Machine-learning estimates

crystal  space group  method  result
CuMgVO4  P21/c  ML-r2SCAN  hole mass 7 m_e
RbLi2I3  Immm  ML-r2SCAN+rVV10  hole mass 1.2 m_e
monoclinic Li$_{3}$Ni$_{2}$CoO$_{6}$  C2/m, monoclinic  ML-r2SCAN+U  hole mass 3 m_e
MgSi2Ni3O8  P21  ML-r2SCAN+U  hole mass 9 m_e
monoclinic TiSi$_{6}$(BH$_{4}$)$_{4}$F$_{24}$  C2, monoclinic  ML-r2SCAN  hole mass 18 m_e
triclinic MgCu$_{2}$Si$_{2}$NiSe$_{3}$S$_{2}$  P-1, triclinic  ML-r2SCAN+rVV10  hole mass 1.3 m_e
monoclinic MnWF$_{5}$  C2/c, monoclinic  ML-r2SCAN+U  hole mass 7 m_e
triclinic TlUTaS$_{6}$  P-1, triclinic  ML-r2SCAN+rVV10  hole mass 2.5 m_e
orthorhombic lanthanum carbonate hydroxide  P2$_{1}$2$_{1}$2$_{1}$, orthorhombic  ML-r2SCAN  hole mass 4 m_e
triclinic C$_{20}$H$_{15}$NO$_{3}$  P-1, triclinic  ML-r2SCAN+rVV10  hole mass 9 m_e
rhombohedral germanium(IV) sulfate  R3, rhombohedral  ML-r2SCAN  hole mass 15 m_e
triclinic C$_{5}$H$_{6}$Ge$_{3}$I  P-1, triclinic  ML-r2SCAN+rVV10  hole mass 2.0 m_e
Ca2BeSbAs  P21/m  ML-r2SCAN+rVV10  hole mass 0.27 m_e
K2CaGeO4  I-42m  ML-r2SCAN  hole mass 5 m_e
trigonal Sr$_{3}$Fe$_{2}$HfO$_{8}$  P-3m1, trigonal  ML-r2SCAN+U  hole mass 7 m_e
rhombohedral Y$_{2}$MgMnO$_{6}$  R-3, rhombohedral  ML-r2SCAN  hole mass 2.2 m_e
tetragonal (C$_{4}$H$_{4}$Ni$_{2}$)(C$_{4}$H$_{4}$O$_{4}$)  I4$_{1}$/a, tetragonal  ML-r2SCAN+rVV10  hole mass 7 m_e
monoclinic SrCa$_{2}$MgS$_{4}$  P2$_{1}$/m, monoclinic  ML-HSE06 with spin-orbit coupling where it matters, averaged at 300 K, over all directions  mean hole mass in HSE06 0.9 mₑ
orthorhombic CsRbLa$_{2}$S$_{4}$O$_{16}$  P2$_{1}$2$_{1}$2$_{1}$, orthorhombic  ML-r2SCAN  hole mass 24 m_e
HfMn4SnBi2O12  P-1  ML-r2SCAN  hole mass 5 m_e
Ca2Hg3CdO6  P-3m1  ML-r2SCAN  hole mass 2.0 m_e
orthorhombic BiSi$_{2}$SbO$_{8}$  Cmmm, orthorhombic  ML-r2SCAN  hole mass 1.1 m_e
orthorhombic RbKAs$_{2}$P  Fmmm, orthorhombic  ML-r2SCAN+rVV10  hole mass 0.6 m_e
hexagonal germanium carbide  P6cc, hexagonal  an ML model of a calculation of effective masses (r2SCAN on HSE06's structure, without spin-orbit coupling)  mean hole mass 0.9 mₑ
monoclinic Al$_{2}$HgMnO$_{6}$  C2, monoclinic  ML-r2SCAN+U  hole mass 4 m_e
orthorhombic thulium cobaltite  Pnnn, orthorhombic  ML-r2SCAN+U  hole mass 7 m_e
orthorhombic GdSeCl  Pnma, orthorhombic  ML-r2SCAN+rVV10  hole mass 0.8 m_e
triclinic Y$_{2}$MoO$_{3}$(SiO$_{3}$)$_{3}$  P-1, triclinic  ML-r2SCAN+rVV10, averaged at 300 K  mean hole mass 8 mₑ
triclinic Hf$_{7}$O$_{11}$N$_{2}$  P1, triclinic  ML-r2SCAN  hole mass 5 m_e
Mg3SrS4  Cmmm  ML-r2SCAN+rVV10  hole mass 0.9 m_e
monoclinic Ca$_{3}$InP$_{3}$  P2$_{1}$/c, monoclinic  ML-r2SCAN  hole mass 0.7 m_e
orthorhombic SrBaPdO$_{3}$  Amm2, orthorhombic  ML-r2SCAN  hole mass 2.3 m_e